Estimates, from a fitted model

For each compound: ML-estimated fundamental gap [electron volts]; ML-estimated static dielectric constant; ML-estimated bulk modulus [GPa]; ML-estimated average volume per atom [Å³]; ML-estimated total thermal conductivity [W/(m K)]
KBi0.98Ga0.02Se2: 0.95 37 35 30 0.69
NaCrSe0.1Te1.9: 0.55 15 37 26 1.4
CeOSb0.95Bi0.05Se2: 0.55 51 67 23 0.73
CoRb5SeBrO5: 3.01 6.3 26 24 0.77
Ti4.5Sn1.5O11: 2.65 70 160 11.4 2.8
orthorhombic Hf(SO4)2 (Pnma): 6.03 13 90 11.5 3.8
Sn0.03Te0.28Pb0.97Se0.72: 0.19 340 48 30 1.2
PbSe0.99O0.01: 0.24 250 52 29 1.7
Sb2S0.2Se2.8: 1.16 80 29 27 0.79
KEuGeSe4: 1.39 11 24 29 1.0
BaNdAgS3: 2.49 14 54 25 1.0
PrAl3N4: 3.74 16 160 12.0 5.6
SrFeAgSbP: 0.35 21 63 22 1.8
NiHgTe4N4C4: 2.05 8 14 24 1.8
Rb3P2Cl9: 3.20 9 13 29 0.65
hexagonal Cd0.5Zn0.5S0.41Se0.59 (P63mc): 2.36 9 62 24 3.6
KBSe2: 2.76 7.0 15 27 1.8
Ge0.3TeBa0.7: 1.53 17 29 37 0.70
Rb2TiBr2Cl4: 1.95 9 15 29 0.58
LiBrBi2: 0.44 27 29 29 5.5
CrFe(BiS3)2: 0.64 37 50 21 1.0
Sr3Bi2SO9: 3.22 16 57 16.1 1.1
Ga0.7Sb1.3Se0.3: 0.62 17 41 29 2.5
Ta2ZnCu2O8: 2.57 18 130 11.5 2.3
K0.25Na0.75EuS2: 1.75 11 45 24 2.1
LiV2FeO7: 1.75 14 72 12.1 3.0
BaHg2Bi6S12: 1.25 62 37 26 0.50
Mo0.8W0.2CuO4: 2.16 14 100 11.8 2.9
Ag2TeSe3: 1.21 15 28 25 0.43
Ag4PbS3: 1.10 26 43 21 0.26
Sc3Ge5N9O: 3.34 15 170 12.2 9
PrTaTe4: 0.24 21 40 30 0.9